# Properties predicted by machine learning for materials that may not exist (not calculations)

AgNbO3/KNb0.25Sb0.75O3 on NdScO3(001); an ML model of a dielectric-dependent hybrid+SOC (remark: this method failed a lab check); hole barrier from the first layer into the second layer 1.03 eV
SrSn$_{x}$Ti$_{1-x}$O$_{3}$ (x = 0.5)/barium stannate heterojunction, (001) orientation, at the in-plane lattice constant of NaTa$_{0.25}$Nb$_{0.75}$O$_{3}$; an ML model of a dielectric-dependent hybrid+SOC (remark: this method failed a lab check); hole barrier from the first layer into the second layer 0.28 eV